# Estimates from a network trained on simulations for real and hypothetical materials

Ca<sub>2</sub>Pd<sub>4</sub>AsCu<sub>3</sub> (space group P-4m2); ML-r²SCAN; absorptive part ε<sub>2</sub> of the complex permittivity for 633 nm light: 15.8
Zr2CuPb3 (space group P63/mmc); ML-r²SCAN; absorptive part ε<sub>2</sub> of the complex permittivity for 633 nm light: 24.3
CaZrCd (space group P-3m1); ML-r²SCAN; absorptive part ε<sub>2</sub> of the complex permittivity for 633 nm light: 18.0
Rh<sub>3</sub>NiCoZnNb (space group F-43m); ML-r²SCAN; absorptive part ε<sub>2</sub> of the complex permittivity for 633 nm light: 32.9